Provenance: each value below was estimated by a machine-learned model emulating the named method, and none was calculated or measured. Some random noise has been added.

ML-predicted r2SCAN+rVV10 work of separation after relaxation for NiAl(110) on ε-TaN-type TaN(11-20) with nitrogen at a coverage of 0.17 ML where the two meet (remark: this method has passed no lab check, and failed one on pairs that react): 1.6 J m⁻².
Note that the ML-predicted r2SCAN+rVV10 work of separation for a film of Sr(111) on Ta-ended Ta2N(10-11) with an amount of silicon equivalent to 1.71 ML at the interface (remark: this method has passed no lab check, and failed one on pairs that react) is about 2.4 J m⁻².
With exchange and correlation described by ML-predicted r2SCAN+rVV10, the relaxed interfacial work of separation for the Cu(111)/Ti-ended TiB2(0001) boundary decorated with 2.8 fluorine atoms per square nanometre (remark: this method has passed no lab check, and failed one on pairs that react) is 2.7 J m⁻².
ML-predicted r2SCAN+rVV10 relaxed adhesion energy (work per area to split the interface, minimized over which surface keeps the impurity) for Ba(110) bonded to MoC(10-10) with sulfur at 4.7 atoms per nm² in between (remark: this method has passed no lab check, and failed one on pairs that react): 1.13 J m⁻².
With ML-predicted r2SCAN+rVV10, the relaxed work of separation (impurity left on the energetically preferred surface) for a film of Tl(0001) on TaN-ended Ta2N(11-21) with silicon at a coverage of 0.80 ML at the interface (remark: this method has passed no lab check, and failed one on pairs that react) is about 0.8 J m⁻².
The ML-predicted r2SCAN+rVV10 value of the relaxed interfacial work of separation for the NiAl(110)/MoC(10-10) stack with 12.2 atoms of carbon per square nanometre between the layers (remark: this method has passed no lab check, and failed one on pairs that react) is 2.9 J m⁻².
With exchange and correlation described by ML-predicted r2SCAN+rVV10, the work of separation for the Cu3Au(111)/IrO2(101) boundary decorated with chromium at a coverage of 0.62 ML (remark: this method has passed no lab check, and failed one on pairs that react) is about 2.98 J m⁻².
At the ML-predicted r2SCAN+rVV10 level, the interfacial work of separation for the Ag(111)/Ta2O5(100) interface after the addition of oxygen at 1/2 monolayer coverage (remark: this method failed a lab check: a work of adhesion's change between two substrates) is 0.8 J m⁻².
What does ML-predicted DFT-r2SCAN give for the relaxed work of separation (cost per unit area of detaching the film, with the impurity on the more favourable face) of Sn(100) bonded to SnO2(101) with an amount of boron equivalent to 1/2 ML in between (remark: not checked against measurements)? about 0.07 J m⁻².
We consider NbB(111) coated with Mo(110), with an amount of silicon equivalent to 3/4 ML at the boundary (remark: not checked against measurements), for which the ML-predicted DFT-r2SCAN relaxed work of separation (cost per unit area of detaching the film, with the impurity on the more favourable face) is about 3.2 J m⁻².
The ML-predicted r2SCAN+rVV10 value of the relaxed adhesion energy (work per area to split the interface, minimized over which surface keeps the impurity) for Mo2N(100) covered first with chlorine at 8.9 atoms per nm² and then with In(101) (remark: this method has passed no lab check, and failed one on pairs that react) is 0.6 J m⁻².
The ML-predicted DFT-r2SCAN data give the relaxed work of separation (impurity left on the energetically preferred surface) for the Na(110)/N-ended ε-TaN-type TaN(11-21) interface with 9.5 boron atoms per square nanometre (remark: not checked against measurements) as about 1.6 J m⁻².
Applied to a film of Tl(0001) on TaSi2(10-11) with a sheet density of 8.8e14 boron atoms per cm² at the interface (remark: not checked against measurements), ML-predicted DFT-r2SCAN gives the relaxed work of separation (cost per unit area of detaching the film, with the impurity on the more favourable face) as 0.7 J m⁻².
Entry for the Bi(0001)/Sc-ended ScB2(0001) junction incorporating sulfur impurities at 9.9e14 cm⁻² (remark: this method has passed no lab check, and failed one on pairs that react): ML-predicted r2SCAN+rVV10 relaxed separation work = about 0.8 J m⁻².
When a film of RuAl(110) on bixbyite-type In2O3(110) with chromium at 0.50 monolayer coverage at the interface (remark: not checked against measurements) is treated with ML-predicted DFT-r2SCAN, the relaxed separation work (lower of the values for leaving the impurity on the film or on the substrate) is about 2.7 J m⁻².
Modelling the Ir(111)/O-ended PtCoO2(0001) interface after the addition of nitrogen at an areal density of 12.5 nm^-2 (remark: not checked against measurements) with ML-predicted DFT-r2SCAN, one finds that the relaxed interfacial work of separation is 0.0 J m⁻².
Going by ML-predicted r2SCAN+rVV10, the relaxed work of separation (cost per unit area of detaching the film, with the impurity on the more favourable face) for baddeleyite-type ZrO2(-111) covered first with 6.8 atoms/nm² of oxygen and then with Ni(001) (remark: this method failed a lab check: a work of adhesion's change between two substrates) should be 1.31 J m⁻².
